Estimated by a model fitted to DFT

At the ML-r2SCAN+rVV10 level, a film of Ru$_{7}$B$_{3}$(0001) on PtCoO$_{2}$(0001) shows a work of separation of 5.64 J/m².
According to ML-r2SCAN+rVV10, a film of PtSb(10-10) on YGe$_{3}$(010) has a work of separation of 1.9 J/m².
At the ML-r2SCAN+rVV10 level, a film of Al(100) on SnSe(111) (Cmcm) (remark: this method failed a lab check: work of separation) shows a work of separation of 0.88 J/m².
According to ML-r2SCAN+rVV10, a film of Ti$_{2}$InN(0001) on SrAg$_{5}$(0001) has a work of separation of 3.05 J/m².
At the ML-r2SCAN+rVV10 level, Pmmn TaNi3(010) on R-3m NaHF2(11-20) (remark: this method failed a lab check: work of separation) shows a work of separation of 1.01 J/m².
According to ML-r2SCAN+rVV10, a film of HoAs(100) on Ta$_{2}$N(10-10) has a work of separation of 2.17 J/m².
According to ML-r2SCAN+rVV10, a film of TbHg(110) on AlP(100) (remark: this method failed a lab check: work of separation) has a work of separation of 2.14 J/m².
According to ML-r2SCAN+rVV10, Pnma Cr3C2(001) on Pnma CaSnO3(010) (remark: this method failed a lab check: work of separation) has a work of separation of 3 J/m².
According to ML-r2SCAN+rVV10, a film of AuSn(10-11) on NiMnSb(110) has a work of separation of 1.74 J/m².
According to ML-r2SCAN+rVV10, a film of Zn(0001) on MnTiO$_{3}$(0001) (remark: this method failed a lab check: work of separation) has a work of separation of 1.16 J/m².
At the ML-r2SCAN+rVV10 level, F-43m NiMnSb(111) on R-3 SbI3(0001) (remark: this method failed a lab check: work of separation) shows a work of separation of 1.03 J/m².
At the ML-r2SCAN+rVV10 level, a film of Cu$_{2}$ZnSiTe$_{4}$(001) on BaSnO$_{3}$(100) shows a work of separation of 0.95 J/m².
At the ML-r2SCAN+rVV10 level, a film of LaCd(100) on MoC(11-20) shows a work of separation of 3.12 J/m².
At the ML-r2SCAN+rVV10 level, Fm-3m Co2FeAl(110) on Fd-3m Lu2Ti2O7(110) (remark: this method failed a lab check: work of separation) shows a work of separation of 1 J/m².
At the ML-r2SCAN+rVV10 level, a film of CoSn(10-10) on K$_{2}$PdCl$_{4}$(001) (remark: this method failed a lab check: work of separation) shows a work of separation of 0.32 J/m².
According to ML-r2SCAN+rVV10, a film of TmAu(111) on Fe(100) has a work of separation of 2.83 J/m².